Please note that all values here are machine-learned estimates of the indicated method's results, not actual calculations or measurements. Some random noise has been added.

The ML-estimated HSE06 prediction for the binding energy (drop in energy from two distant neutral defects to one neutral pair) of substitutional Co on the Hf site as a nearest neighbour of S on the O sublattice in HfO2 (P21/c) is 2.3 eV.
Result for Co on the Ga sublattice adjacent to a vacancy on the As sublattice in InGaAs2 (P-4m2) (remark: all defects neutral), ML-estimated HSE06 level, defect-pair binding energy: 0.15 eV.
Note on wurtzite GaN with interstitial Zn sitting right next to As on the N sublattice: pair dissociation energy (energy needed to split the neutral pair into isolated neutral defects) with ML-estimated HSE06 is 0.97 eV.
The pair dissociation energy (energy needed to split the neutral pair into isolated neutral defects) for a defect pair in GeO2 (P42/mnm) with an extra Ni atom between lattice sites next to one F atom in place of a host O atom, according to ML-estimated HSE06, is 0.0 eV.
For the neutral complex binding energy for the C_i defect directly beside W at a site normally held by Sn in rutile SnO2, the ML-estimated HSE06 value is 0.82 eV.
